Machine-learning estimates, not calculations

| Compound | System | Theory | Result |
|---|---|---|---|
| 4H-SiC | single Co interstitial with the P-on-C substitution as its nearest neighbour | surrogate HSE06 | binding energy (positive if they attract) (P_C(+1) + Co_i(-1) → P_C–Co_i(0)) 0.68 eV |
| monoclinic HfO2 | complex of the Co_i defect and interstitial Fe at nearest-neighbour separation | ML-HSE06 | binding energy of the +3 complex -0.21 eV |